{"formula": "In2AsTe4", "sg": "P4/nnc, no. 126", "xc": "ML-r2SCAN + SOC", "coefficient α of the SOC-induced valence-band spin splitting [eV Å]": 0.0000}
{"formula": "cesium barium fluoride (CsBaF3)", "sg": "Pm-3m, no. 221", "xc": "ML-r2SCAN + SOC", "coefficient α of the SOC-induced valence-band spin splitting [eV Å]": 0.0000}
{"formula": "francium vanadium oxide (FrVO3)", "sg": "R-3, no. 148", "xc": "ML-r2SCAN + SOC", "coefficient α of the SOC-induced valence-band spin splitting [eV Å]": 0.0000}
{"formula": "SrLi6Tl4Cr2PoO15", "sg": "C2/m", "xc": "ML-r2SCAN + SOC", "coefficient α of the SOC-induced valence-band spin splitting [eV Å]": 0.0000}
{"formula": "lithium lead iodide (Li2PbI4)", "sg": "I-42m, no. 121", "xc": "ML-r2SCAN + SOC", "coefficient α of the SOC-induced valence-band spin splitting [eV Å]": 0.2252}
{"formula": "rubidium scandium indium oxide (Rb5Sc5In8O21)", "sg": "P1, no. 1", "xc": "ML-r2SCAN + SOC", "coefficient α of the SOC-induced valence-band spin splitting [eV Å]": 0.0740}
{"formula": "MgCu2GeSe4", "sg": "I-42m", "xc": "ML-r2SCAN + SOC", "coefficient α of the SOC-induced valence-band spin splitting [eV Å]": 0.1279}
{"formula": "cesium rubidium neptunium oxide (CsRb2NpO5)", "sg": "Immm, no. 71", "xc": "ML-r2SCAN + SOC", "coefficient α of the SOC-induced valence-band spin splitting [eV Å]": 0.0000}
{"formula": "strontium calcium bismuth arsenide (Sr3Ca3Bi2As2)", "sg": "P2_1, no. 4", "xc": "ML-r2SCAN + SOC", "coefficient α of the SOC-induced valence-band spin splitting [eV Å]": 0.2429}
{"formula": "Li4Sc3BiTe2Se6", "sg": "P1", "xc": "ML-r2SCAN + SOC", "coefficient α of the SOC-induced valence-band spin splitting [eV Å]": 0.2706}
{"formula": "Ca4ScNbO8", "sg": "Cmmm", "xc": "ML-r2SCAN + SOC", "coefficient α of the SOC-induced valence-band spin splitting [eV Å]": 0.0000}
{"formula": "Ge13H14O4", "sg": "P-1", "xc": "ML-r2SCAN + SOC", "coefficient α of the SOC-induced valence-band spin splitting [eV Å]": 0.0000}